{"formula": "Mg2LaP2", "sg": "#139", "xc": "ML-r2SCAN", "elastic stiffness C12 [GPa]": 51}
{"formula": "GaPtTh", "sg": "#189", "xc": "ML-r2SCAN", "elastic stiffness C12 [GPa]": 90}
{"formula": "Ag2Ga3Al3La4", "sg": "#8", "xc": "ML-r2SCAN", "elastic stiffness C12 [GPa]": 41}
{"formula": "Mg4W", "sg": "#229", "xc": "ML-r2SCAN", "elastic stiffness C12 [GPa]": 43}
{"formula": "Pd5SrSi2", "sg": "#71", "xc": "ML-r2SCAN", "elastic stiffness C12 [GPa]": 87}
{"formula": "BaLa4Ir3O14", "sg": "P21/m", "xc": "ML-r2SCAN", "elastic stiffness C12 [GPa]": 104}
{"formula": "NpBa2F8", "sg": "#12", "xc": "ML-r2SCAN", "elastic stiffness C12 [GPa]": 39}
{"formula": "Sc3FeMn3Ge2", "sg": "P-62m", "xc": "ML-r2SCAN", "elastic stiffness C12 [GPa]": 40}
{"formula": "MgCu3Sn2", "sg": "P6/mmm", "xc": "ML-r2SCAN", "elastic stiffness C12 [GPa]": 65}
{"formula": "AgMg4Ir", "sg": "#141", "xc": "ML-r2SCAN", "elastic stiffness C12 [GPa]": 53}
{"formula": "Nb2Zn3Sn4", "sg": "P31m", "xc": "ML-r2SCAN", "elastic stiffness C12 [GPa]": 59}
{"formula": "TiScSbO6", "sg": "#149", "xc": "ML-r2SCAN", "elastic stiffness C12 [GPa]": 155}
{"formula": "HfP2S7", "sg": "Fddd", "xc": "ML-r²SCAN+rVV10", "elastic stiffness C12 [GPa]": 12}
{"formula": "InMnBS4", "sg": "#4", "xc": "ML-r²SCAN+rVV10", "elastic stiffness C12 [GPa]": 22}
{"formula": "Ti4GeSiC2", "sg": "#187", "xc": "ML-r2SCAN", "elastic stiffness C12 [GPa]": 86}
{"formula": "InVZr2", "sg": "#123", "xc": "ML-r2SCAN", "elastic stiffness C12 [GPa]": 77}